compound & space group & method & conduction-band density-of-states effective mass [mₑ] \\
\hline
orthorhombic SrSc$_{2}$SiN$_{4}$ & Cmcm, orthorhombic & ML-r²SCAN & 0.71 \\
orthorhombic RhNS$_{2}$Na$_{4}$ & Pnma, orthorhombic & ML-r2SCAN+rVV10 & 3.8 \\
cubic neodymium nickel oxide (Nd$_{2}$NiO$_{4}$) & Fd$\bar{3}$m, cubic & ML-r2SCAN+U & 1.32 \\
CaMnWO6 & P42nm & ML-r2SCAN+U & 1.31 \\
orthorhombic tetraindium triselenide & Pnnm, orthorhombic & ML-r²SCAN & 0.185 \\
monoclinic Cs$_{6}$Sr$_{2}$Ta$_{4}$S$_{5}$O$_{30}$ & C2/m, monoclinic & ML-r²SCAN & 4.0 \\
triclinic Al$_{15}$B$_{3}$As$_{2}$P$_{16}$ & P$\bar{1}$, triclinic & ML-r²SCAN & 0.69 \\
trigonal calcium cadmium copper arsenide (Ca$_{3}$Cd$_{2}$Cu$_{2}$As$_{4}$) & P$\bar{3}$m1, trigonal & ML-r²SCAN & 0.43 \\
monoclinic NaLu(CO$_{3}$)$_{2}$ & C2/c, monoclinic & ML-r²SCAN & 1.70 \\
triclinic C$_{17}$H$_{13}$NOS$_{2}$ & P$\bar{1}$, triclinic & ML-r2SCAN+rVV10 & 5.6 \\
CaSn(CO3)2 & P-1 & ML-r2SCAN+rVV10 & 3.4 \\
triclinic Sb$_{15}$VO$_{32}$ & P1, triclinic & ML-r2SCAN+U & 1.90 \\
ZrSnSe3 & Pnma & ML-r2SCAN+rVV10 & 2.34 \\
triclinic B$_{28}$H$_{20}$N$_{2}$O$_{4}$ & P$\bar{1}$, triclinic & ML-r2SCAN+rVV10 & 5.4 \\
triclinic C$_{14}$H$_{15}$FN$_{4}$O$_{4}$ & P$\bar{1}$, triclinic & ML-r2SCAN+rVV10 & 8.0 \\
MnCoBrCl3 & P1 & ML-r2SCAN+U+rVV10 & 13.5 \\